Approximate values from a learned model

When β-Ga2O3/β-Al1.5Ga0.5O3 on β-In0.25Ga1.75O3(001) is calculated with an ML model of a dielectric-dependent hybrid+SOC (remark: this method failed a lab check), the conduction band offset ΔEc (positive if lower in β-Ga2O3) is 1.21 eV.

We ran an ML model of a dielectric-dependent hybrid+SOC on a NaTa0.5Nb0.5O3/AgNbO3 heterostructure, pseudomorphic on BaTiO3(001) (remark: this method failed a lab check) and found that its conduction band offset ΔEc (positive if lower in NaTa0.5Nb0.5O3) is -0.54 eV.

When a PbSn0.5Ti0.5O3/LaScO3 heterostructure, pseudomorphic on SrTiO3(001) is calculated with an ML model of a dielectric-dependent hybrid+SOC (remark: this method failed a lab check), the conduction band offset ΔEc (positive if lower in PbSn0.5Ti0.5O3) is 2.30 eV.

We ran an ML model of a dielectric-dependent hybrid+SOC on a β-AlIn0.25Ga0.75O3/β-AlGaO3 heterostructure, pseudomorphic on β-Ga2O3(−201) (remark: this method failed a lab check) and found that its conduction band offset ΔEc (positive if lower in β-AlIn0.25Ga0.75O3) is 0.18 eV.

We ran an ML model of a dielectric-dependent hybrid+SOC on a β-(Al0.25Ga0.75)2O3/β-(In0.25Ga0.75)2O3 heterostructure, pseudomorphic on β-Ga2O3(010) (remark: this method failed a lab check) and found that its conduction band offset ΔEc (positive if lower in β-Al0.5Ga1.5O3) is -0.97 eV.

We ran an ML model of a dielectric-dependent hybrid+SOC on a β-(Al0.25Ga0.75)2O3/β-Al0.25In0.25Ga1.5O3 heterostructure, pseudomorphic on β-Al0.75In0.5Ga0.75O3(−201) (remark: this method failed a lab check) and found that its conduction band offset ΔEc (positive if lower in β-Al0.5Ga1.5O3) is -0.16 eV.

We ran an ML model of a dielectric-dependent hybrid+SOC on a SrSn0.25Ti0.75O3/PbSnO3 heterostructure, pseudomorphic on BaSn0.25Ti0.75O3(001) (remark: this method failed a lab check) and found that its conduction band offset ΔEc (positive if lower in SrSn0.25Ti0.75O3) is 0.00 eV.

When La0.5Y0.5Al0.5In0.5O3/SrZr0.25Ti0.75O3 on SrTiO3(001) is calculated with an ML model of a dielectric-dependent hybrid+SOC (remark: this method failed a lab check), the conduction band offset ΔEc (positive if lower in La0.5Y0.5Al0.5In0.5O3) is -2.56 eV.

We ran an ML model of a dielectric-dependent hybrid+SOC on a PbZr0.75Ti0.25O3/BaZrO3 heterostructure, pseudomorphic on PbZrO3(001) (remark: this method failed a lab check) and found that its conduction band offset ΔEc (positive if lower in PbZr0.75Ti0.25O3) is 0.95 eV.

We ran an ML model of a dielectric-dependent hybrid+SOC on β-Al1.25Ga0.75O3/β-Ga2O3 on β-Al0.5In0.25Ga1.25O3(−201) (remark: this method failed a lab check) and found that its conduction band offset ΔEc (positive if lower in β-Al1.25Ga0.75O3) is -1.02 eV.

We ran an ML model of a dielectric-dependent hybrid+SOC on a Ba0.5Sr0.5ZrO3/KTa0.25Nb0.75O3 heterostructure, pseudomorphic on BaHf0.25Sn0.75O3(001) (remark: this method failed a lab check) and found that its conduction band offset ΔEc (positive if lower in Ba0.5Sr0.5ZrO3) is -2.16 eV.

We ran an ML model of a dielectric-dependent hybrid+SOC on a SrGeO3/CaSnO3 heterostructure, pseudomorphic on LSAT(001) (remark: this method failed a lab check) and found that its conduction band offset ΔEc (positive if lower in SrGeO3) is 2.19 eV.